ML estimates for materials that may not exist (not first-principles results).

ML-r2SCAN run on MnZn6 (Cmcm, orthorhombic) finished: E_coh with spin-orbit coupling = 1.8 eV atom⁻¹